Estimates from a network trained on simulations for materials that may not exist

Task: estimate the ML-r²SCAN with HSE06 band edges result for Si vacancy in AgLiPbSiSe4 [P2/m] (in the growth that favours it most) (remark: further charges may be stable).
Answer: defect formation energy E^f for a mid-gap Fermi level 0.90 eV

Q: What does ML-r²SCAN with HSE06 band edges give for nickel arsenide on a H-terminated diamond (110) substrate (remark: this method failed a lab check)?
A: The n-type Schottky barrier is 4.91 eV.

Task: estimate the ML-r²SCAN+rVV10 result for the hexagonal potassium yttrium sulfide KYS$_2$(10-10) surface [No. 194].
Answer: VBM depth below vacuum 4.82 eV

Q: What does ML-DFT-r2SCAN give for the trigonal AgV$_2$AsO$_8$(10-11) surface [No. 164]?
A: The VBM depth below vacuum is 7.53 eV.

Task: estimate the ML-r²SCAN+U+rVV10 and HSE06 result for triclinic scandium tin fluoride ScSn$_2$F$_6$ [No. 2].
Answer: static k value 14.6

Q: What does ML-r²SCAN with hybrid band edges give for amorphous Hf0.7Ga0.3O1.85 on monolayer WS2 (remark: a learned potential made the glass; this method failed a lab check)?
A: The conduction-band offset ΔE$_c$ (Hf$_{0.7}$Ga$_{0.3}$O$_{1.85}$ minus WS$_2$) is 1.49 eV.

Q: What does ML-r²SCAN+rVV10 with HSE06 band edges give for monoclinic aluminum niobate (20-1) on zircon-type zirconium silicate (110)?
A: The valence band offset E$_v$(AlNbO$_4$) − E$_v$(ZrSiO$_4$) is 1.82 eV.

Q: What does ML-r²SCAN+rVV10 with HSE06 band edges give for scandium trialuminide (111) on a lanthanum aluminate (11−20) (rhombohedral perovskite structure) substrate?
A: The n-type Schottky barrier is 1.13 eV.

Q: What does ML-r²SCAN and r²SCAN+rVV10 give for monoclinic ZnV$_2$Si$_{21}$O$_{48}$ [No. 5]?
A: The clamped-ion dielectric permittivity ε(∞) is 2.45.

Q: What does ML-r²SCAN+rVV10 give for ML molybdenum ditelluride in contact with indium (001)?
A: The work of separation without relaxation is 0.41 J m⁻².

Task: estimate the ML-DFT-r2SCAN result for the Cu–Ru exchange defect in orthorhombic RuCu$_2$ intermetallic [No. 63] (charge: 0).
Answer: formation energy of a pair of neighbouring anti-site defects 0.08 eV

Q: What does ML-r²SCAN+rVV10 with HSE06 band edges give for cubic potassium bromide (100) on cubic gallium phosphide (110)?
A: The valence band offset E$_v$(KBr) − E$_v$(GaP) is -1.77 eV.

Task: estimate the ML-DFT-r2SCAN result for rhombohedral hafnium scandium indium sulfide Hf$_3$Sc$_8$InS$_4$ [No. 166].
Answer: E$_f$ -1.07 eV atom⁻¹

Task: estimate the ML-r²SCAN+rVV10 result for HfO$_2$–SrO–TiO$_2$ glass (69 mol% HfO$_2$, 19 mol% SrO, 12 mol% TiO$_2$) (remark: a learned potential made the glass).
Answer: elastic modulus (E) 118 GPa

Q: What does ML-DFT-r2SCAN give for monoclinic iridium selenide IrSe$_2$ [No. 15] (remark: without LO-TO splitting)?
A: The highest Γ-point phonon frequency is 249 1/cm.

Task: estimate the ML-DFT-HSE06 result for a substitutional fluorine impurity at the oxygen site (F$_\text{O}$) in monoclinic strontium scandium niobium oxide Sr$_2$ScNbO$_6$ [No. 7] (remark: further charges may be stable).
Answer: E(+/0) - E$_{VBM}$ 4.23 eV